These calculated values have been blurred a little, so none is exact

approximate HSE06 run on ordered Hf₀.₅Zr₀.₅O₂ (space group Pc), La(Zr)–Y(Zr) center, an ordered alloy finished: (0/−2) transition level above the valence band = 1.03 eV
approximate HSE06 run on 2H-tungsten diselenide, Ta(W)–Vac(W) center finished: Eb ((Ta(W)-Vac(W))⁻¹ formed from Ta(W)⁻¹ + Vac(W)⁰, positive means attraction) = 0.37 eV
approximate HSE06 run on monoclinic zirconia (space group P2₁/c), Cl(O)–Oᵢ center (remark: Cl_O–O_i(+5) has rearranged away from the named sites; the host may rearrange around Cl_O–O_i(+5); Cl_O–O_i(+5) may not be converged; the host may rearrange around Cl_O(+3)) finished: Eb ((Cl(O)-Oᵢ)⁺⁵ formed from Cl(O)⁺³ + Oᵢ⁺², positive means attraction) = 0.17 eV
approximate HSE06 run on monoclinic gallium oxide, Fe(Ga)–Li(Ga) center finished: (+1/0) donor level above the valence band = 0.55 eV